# Properties predicted by machine learning

When a hexagonal Pr(0001)/cubic InP(110) Schottky contact is calculated with ML-r²SCAN+rVV10 with HSE06 band edges (remark: this method failed a lab check; 4f levels left out), the electron barrier is 0.3 eV.
We ran ML-r²SCAN+rVV10 with HSE06 band edges on P63/mmc NbSe2(0001) on Immm Rb2PtS2(011) (remark: this method failed a lab check) and found that its electron barrier is 1.9 eV.
When a fcc Ag(111)/cation-ordered rock-salt Li$_{3}$NbO$_{4}$(110) Schottky contact is calculated with ML-r²SCAN+rVV10 with HSE06 band edges (remark: this method failed a lab check), the electron barrier is 1.7 eV.
We ran ML-r²SCAN+rVV10 with HSE06 band edges on a fcc Ag(111)/trigonal La$_{2}$O$_{2}$Se(0001) Schottky contact (remark: this method failed a lab check) and found that its electron barrier is 1.6 eV.
When a tetragonal MoO$_{2}$(101)/rhombohedral B$_{6}$P(10$\bar{1}$1) Schottky contact is calculated with ML-r²SCAN+rVV10 with HSE06 band edges (remark: this method failed a lab check), the electron barrier is 1.6 eV.
When a ZrSi2-type HfGe$_{2}$(010)/perovskite YScO$_{3}$(001) Schottky contact is calculated with ML-r²SCAN+rVV10 with HSE06 band edges (remark: this method failed a lab check), the electron barrier is 2.4 eV.
We ran ML-r²SCAN+rVV10 with HSE06 band edges on a WC-type MoP(10$\bar{1}$1)/hexagonal CrSi$_{2}$(10$\bar{1}$0) Schottky contact (remark: this method failed a lab check) and found that its electron barrier is 1.0 eV.
When a tetragonal WB(001)/rhombohedral RbErS$_{2}$(10$\bar{1}$4) Schottky contact is calculated with ML-r²SCAN+rVV10 with HSE06 band edges (remark: this method failed a lab check; 4f levels left out), the electron barrier is 1.1 eV.
When a cubic Fe(100)/hexagonal BN(0001) Schottky contact is calculated with ML-r²SCAN+rVV10 with HSE06 band edges (remark: this method failed a lab check), the electron barrier is 1.8 eV.
We ran ML-r²SCAN+rVV10 with HSE06 band edges on Cmcm Hf3AlN(010) on Pm-3m BaSnO3(100) (remark: this method failed a lab check) and found that its electron barrier is -0.9 eV.
When a fcc Pt(100)/rhombohedral NaTlO$_{2}$(10$\bar{1}$4) Schottky contact is calculated with ML-r²SCAN+rVV10 with HSE06 band edges (remark: this method failed a lab check), the electron barrier is -0.3 eV.
We ran ML-r²SCAN+rVV10 with HSE06 band edges on a cubic YZn(110)/rhombohedral LiTaO$_{3}$(11$\bar{2}$0) Schottky contact (remark: this method failed a lab check) and found that its electron barrier is 0.6 eV.
We ran ML-r²SCAN+rVV10 with HSE06 band edges on a hexagonal SrPd$_{5}$(10$\bar{1}$0)/hexagonal AlN(10$\bar{1}$0) Schottky contact, lattice match 2 (remark: this method failed a lab check) and found that its electron barrier is 3.5 eV.
We ran ML-r²SCAN+rVV10 with HSE06 band edges on a bcc V(110)/tetragonal BaSrTi$_{2}$O$_{6}$(110) [perovskite (100)] Schottky contact (remark: this method failed a lab check) and found that its electron barrier is 0.2 eV.
When a cubic FeNi$_{3}$(100)/orthorhombic Te$_{2}$SO$_{7}$(010) Schottky contact is calculated with ML-r²SCAN+rVV10 with HSE06 band edges (remark: this method failed a lab check), the electron barrier is 1.3 eV.
When P63/mmc Pt2B(0001) on Pm-3m LaAlO3(100), fit 2 is calculated with ML-r²SCAN+rVV10 with HSE06 band edges (remark: this method failed a lab check), the electron barrier is 1.8 eV.